Approximate values: calculated results with some random noise added.

With approximate HSE06, the E(0/2-) - E_VBM for the F_O–La_Hf center in monoclinic HfO2 (P2_1/c, no. 14) is 5.55 eV.
For vacancy-assisted diffusion of substitutional selenium on arsenic sites in AlAs (2+ charge state) (remark: The guest and the vacancy have formal charges of one sign, so they may repel, and be kept together only by the definition), the migration barrier for 3D percolation expected from approximate r2SCAN is about 2.7 eV.
Going by approximate r2SCAN+rVV10 with HSE06 band edges, the ΦBp for orthorhombic GeS(100) with a cubic YB6(111) overlayer (remark: this method failed a lab check: a barrier's change between two metals on one substrate) should be 0.98 eV.
As for Te_As at the Al0.25Ga0.75As/GaAs(001) interface (sheet concentration of 1.56×10¹⁴ atoms/cm²), the partition energy E_part (in Al0.25Ga0.75As − in GaAs) with approximate HSE06 comes out at -0.03 eV.
Turning to As migration by the vacancy mechanism in InP (F-43m, zinc-blende, on P's site, paired with a vacancy of P, charge -1), the approximate HSE06 migration barrier for 3D percolation amounts to about 2.14 eV.
For the conduction-band offset (MoTeS minus MoTe2) of a vertical MoTeS/MoTe2 heterostructure of monolayers, approximate r2SCAN+rVV10 with HSE06 band edges yields about -1.4 eV.
Within approximate r2SCAN+rVV10 with HSE06 band edges, the valence-band offset (Bi2Te2S minus HfZrO4) for R-3m Bi2Te2S(0001) on P21 HfZrO4(001) [ferroelectric hafnia (100)] comes to 2.7 eV.
Turning to diffusion of interstitial boron in bixbyite Sc2O3 (Ia-3, no. 206, 3+ charge state), the approximate HSE06 migration barrier for 3D percolation amounts to about 2.17 eV.
With approximate HSE06, the impurity segregation energy (interface minus bulk In0.5Al0.5As) for the fluorine interstitial at the interface between In0.5Al0.5As and the In0.5Ga0.5As(001) substrate (sheet concentration of 1.44×10¹⁴ atoms/cm²) is -0.03 eV.
In this work, the ΦBp for monolayer WSi2N4 on a Cr(100) electrode (remark: this method failed a lab check: a barrier's change between two contacts, against spectra) at the approximate r2SCAN+rVV10 with HSE06 band edges level is 2.58 eV.
The approximate r2SCAN data give the minimum energy found with respect to the nearest pair for charge 0 and defect–defect distance 3.35 Å for the F_O–Ga_Ge center in argutite (GeO2) as about 0.33 eV.
Estimated ΦBn for a Eu/InGaAs2(001) Schottky junction (remark: this method failed a lab check: a barrier's change between two contacts on one III–V crystal; this method failed a lab check: a barrier's change between two nitrides or other such compounds on Si or Ge) (approximate r2SCAN with HSE06 band edges): -0.7 eV.
For reference, the approximate HSE06 E_CBM - E(-/2-) for the V_Se–V_Se center in 2H-WSe2 (P6_3/mmc, no. 194) (remark: at or just beyond a band edge in HSE06) is -0.27 eV.
